| Compound | Theory | Remark | Result |
|---|---|---|---|
| In0.1875Al0.375Ga0.4375N/Ga0.125Al0.875N heterostructure on In0.1875Ga0.8125N(0001) | ML-HSE06 with spin–orbit coupling | this method failed a lab check | valence band offset of In0.1875Al0.375Ga0.4375N with respect to Al0.875Ga0.125N 0.23 eV |
| In0.125Al0.4375Ga0.4375N/Al0.75In0.25N heterostructure on GaN(0001) | ML-HSE06 with spin–orbit coupling | this method failed a lab check | valence band offset of In0.125Al0.4375Ga0.4375N with respect to In0.25Al0.75N 0.01 eV |
| Cd0.75Zn0.25Se/CdSe heterostructure on InP(001) | ML-HSE06 with spin–orbit coupling | this method failed a lab check | valence band offset of Zn0.25Cd0.75Se with respect to CdSe -0.05 eV |
| In0.125Al0.875As/In0.3125Al0.625Ga0.0625As on Al0.375Ga0.625Sb(001) | ML-HSE06 with spin–orbit coupling | this method failed a lab check | valence band offset of In0.125Al0.875As with respect to In0.3125Al0.625Ga0.0625As -0.07 eV |
| In0.1875Al0.625Ga0.1875As/AlP heterostructure on GaAs(001) | ML-HSE06 with spin–orbit coupling | this method failed a lab check | valence band offset of In0.1875Al0.625Ga0.1875As with respect to AlP 0.64 eV |
| In0.75Al0.25As0.4375P0.5625/In0.5Ga0.5P0.75Sb0.25 heterostructure on InP(001) | ML-HSE06 with spin–orbit coupling | this method failed a lab check | valence band offset of In0.75Al0.25As0.4375P0.5625 with respect to In0.5Ga0.5P0.75Sb0.25 -0.40 eV |
| In0.125Al0.8125Ga0.0625P/In0.1875Al0.8125As0.75Sb0.25 heterostructure on GaP(110) | ML-HSE06 with spin–orbit coupling | this method failed a lab check | valence band offset of In0.125Al0.8125Ga0.0625P with respect to In0.1875Al0.8125As0.75Sb0.25 -1.24 eV |
| In0.25Ga0.75As0.1875P0.8125/ZnTe on Ge(110) | ML-HSE06 with spin–orbit coupling | this method failed a lab check | valence band offset of In0.25Ga0.75As0.1875P0.8125 with respect to ZnTe -0.66 eV |
| GaSb/In0.1875Al0.6875Ga0.125As heterostructure on MgS0.5Te0.5(110) | ML-HSE06 with spin–orbit coupling | this method failed a lab check | valence band offset of GaSb with respect to In0.1875Al0.6875Ga0.125As 0.95 eV |
| Ge0.09375Si0.90625/In0.1875Ga0.8125As0.75Sb0.25 heterostructure on Ge(110) | ML-HSE06 with spin–orbit coupling | this method failed a lab check | valence band offset of Si0.90625Ge0.09375 with respect to In0.1875Ga0.8125As0.75Sb0.25 -0.47 eV |
| GaSb0.5As0.5/InP0.6875As0.3125 heterostructure on GaAs(110) | ML-HSE06 with spin–orbit coupling | this method failed a lab check | valence band offset of GaAs0.5Sb0.5 with respect to InAs0.3125P0.6875 0.62 eV |
| Ge0.125Si0.875/Ge0.5Si0.5 heterostructure on Si(001) | ML-HSE06 with spin–orbit coupling | this method failed a lab check | valence band offset of Si0.875Ge0.125 with respect to Si0.5Ge0.5 -0.39 eV |
| Ge0.125Si0.875/Ge0.3125Si0.6875 heterostructure on Si(001) | ML-HSE06 with spin–orbit coupling | this method failed a lab check | valence band offset of Si0.875Ge0.125 with respect to Si0.6875Ge0.3125 -0.20 eV |
| In0.5Al0.375Ga0.125As0.125P0.875/Ga0.0625In0.9375P heterostructure on InP(110) | ML-HSE06 with spin–orbit coupling | this method failed a lab check | valence band offset of In0.5Al0.375Ga0.125As0.125P0.875 with respect to In0.9375Ga0.0625P 0.01 eV |
| In0.375Al0.4375Ga0.1875P/In0.3125Al0.5625Ga0.125As0.3125P0.6875 heterostructure on GaAs(001) | ML-HSE06 with spin–orbit coupling | this method failed a lab check | valence band offset of In0.375Al0.4375Ga0.1875P with respect to In0.3125Al0.5625Ga0.125As0.3125P0.6875 -0.11 eV |
| InP0.4375As0.5625/In0.1875Al0.25Ga0.5625As0.25Sb0.75 heterostructure on InAs(001) | ML-HSE06 with spin–orbit coupling | this method failed a lab check | valence band offset of InAs0.5625P0.4375 with respect to In0.1875Al0.25Ga0.5625As0.25Sb0.75 -0.51 eV |
| GaAs0.25Sb0.75/In0.875Ga0.125As on GaAs0.25Sb0.75(001) | ML-HSE06 with spin–orbit coupling | this method failed a lab check | valence band offset of GaAs0.25Sb0.75 with respect to In0.875Ga0.125As 0.47 eV |
| Si0.9375Ge0.0625/Ga0.40625Sn0.59375 on Si(001) | ML-HSE06 with spin–orbit coupling | this method failed a lab check | valence band offset of Si0.9375Ge0.0625 with respect to Ga0.40625Sn0.59375 -1.31 eV |
| In0.6875Ga0.3125As0.625P0.375/Al0.25Ga0.75As0.0625Sb0.9375 on In0.25Ga0.75As(001) | ML-HSE06 with spin–orbit coupling | this method failed a lab check | valence band offset of In0.6875Ga0.3125As0.625P0.375 with respect to Al0.25Ga0.75As0.0625Sb0.9375 -0.89 eV |
| CdSe0.125Te0.875/Zn0.1875Mg0.8125Te on Zn0.375Cd0.625Te(001) | ML-HSE06 with spin–orbit coupling | this method failed a lab check | valence band offset of CdSe0.125Te0.875 with respect to Zn0.1875Mg0.8125Te 0.57 eV |
| In0.625Al0.25Ga0.125P/In0.5Al0.5As0.625P0.375 heterostructure on GaAs(001) | ML-HSE06 with spin–orbit coupling | this method failed a lab check | valence band offset of In0.625Al0.25Ga0.125P with respect to In0.5Al0.5As0.625P0.375 -0.26 eV |
| Hg0.4375Zn0.5625S0.5Se0.5/Ge0.90625Si0.09375 heterostructure on GaAs(110) | ML-HSE06 with spin–orbit coupling | this method failed a lab check | valence band offset of Hg0.4375Zn0.5625S0.5Se0.5 with respect to Si0.09375Ge0.90625 -1.14 eV |
| GaAs0.1875Sb0.8125/In0.9375Ga0.0625As0.8125P0.1875 on GaAs0.875Sb0.125(110) | ML-HSE06 with spin–orbit coupling | this method failed a lab check | valence band offset of GaAs0.1875Sb0.8125 with respect to In0.9375Ga0.0625As0.8125P0.1875 0.67 eV |
| Si0.59375Ge0.28125Sn0.125/InP0.875As0.125 heterostructure on GaSb(110) | ML-HSE06 with spin–orbit coupling | this method failed a lab check | valence band offset of Si0.59375Ge0.28125Sn0.125 with respect to InAs0.125P0.875 0.64 eV |
| Al0.5Ga0.5As0.75P0.25/Al0.5In0.5P heterostructure on GaAs(001) | ML-HSE06 with spin–orbit coupling | this method failed a lab check | valence band offset of Al0.5Ga0.5As0.75P0.25 with respect to In0.5Al0.5P 0.42 eV |
| Al0.375In0.625As/Al0.6875In0.3125As heterostructure on InP(001) | ML-HSE06 with spin–orbit coupling | this method failed a lab check | valence band offset of In0.625Al0.375As with respect to In0.3125Al0.6875As 0.12 eV |
| In0.25Al0.5625Ga0.1875As/Ga0.6875In0.3125As heterostructure on In0.25Al0.75As(110) | ML-HSE06 with spin–orbit coupling | this method failed a lab check | valence band offset of In0.25Al0.5625Ga0.1875As with respect to In0.3125Ga0.6875As -0.33 eV |
| In0.9375Ga0.0625As0.25P0.75/In0.4375Al0.1875Ga0.375As0.4375Sb0.5625 heterostructure on InP(110) | ML-HSE06 with spin–orbit coupling | this method failed a lab check | valence band offset of In0.9375Ga0.0625As0.25P0.75 with respect to In0.4375Al0.1875Ga0.375As0.4375Sb0.5625 -0.85 eV |
| GaSb/MgS0.375Se0.4375Te0.1875 on InP(001) | ML-HSE06 with spin–orbit coupling | this method failed a lab check | valence band offset of GaSb with respect to MgS0.375Se0.4375Te0.1875 2.22 eV |
| In0.25Ga0.75As0.4375P0.5625/In0.1875Al0.8125As0.75Sb0.25 heterostructure on GaAs(001) | ML-HSE06 with spin–orbit coupling | this method failed a lab check | valence band offset of In0.25Ga0.75As0.4375P0.5625 with respect to In0.1875Al0.8125As0.75Sb0.25 -0.32 eV |
| Si0.21875Ge0.78125/Si0.0625Ge0.9375 on Si(001) | ML-HSE06 with spin–orbit coupling | this method failed a lab check | valence band offset of Si0.21875Ge0.78125 with respect to Si0.0625Ge0.9375 -0.17 eV |
| In0.5625Al0.125Ga0.3125P/GaAs heterostructure on GaP0.8125Sb0.1875(001) | ML-HSE06 with spin–orbit coupling | this method failed a lab check | valence band offset of In0.5625Al0.125Ga0.3125P with respect to GaAs -0.52 eV |